Estimated by a model fitted to DFT

We ran ML-HSE06 on La on the Ga site paired with Zn on the Ga site in wurtzite GaN [P63mc] and found that its binding energy when E_F lies at the conduction band's bottom is 0.1 eV. We ran ML-predicted HSE06 on Sb in place of one Ga atom paired with a Ga interstitial in monoclinic Ga2O3 (remark: shallow levels aren't counted) and found that its transition level above valence band (+5/+3) is 2.16 eV. When the Ge_Si substitutional defect immediately neighbouring substitutional Br on the Si site in silicon is calculated with surrogate HSE06, the association energy for Br_Si(+3) + Ge_Si(0) → Br_Si–Ge_Si(+3) is 0.09 eV. We ran surrogate r2SCAN on interstitial Co diffusion in GaAs [F-43m] (zinc-blende, charge 0) and found that its hopping barrier for long-range diffusion is 0.34 eV.